Output of a DFT surrogate for materials that may not exist:

[ML-r2SCAN+rVV10] RbYMnSe3 [Cmcm]: vibrational free energy at 50 K = 23.2 meV per atom
[ML-DFT-r2SCAN] Li5Al7Te3P9 [Pbam]: vibrational free energy at 50 K = 48.4 meV per atom
[ML-r2SCAN+rVV10] C3H3S3O2 [R-3c]: vibrational free energy at 50 K = 155.7 meV per atom
[ML-r2SCAN+rVV10] CaTb2SnTe5 [Pm]: vibrational free energy at 50 K = 16.8 meV per atom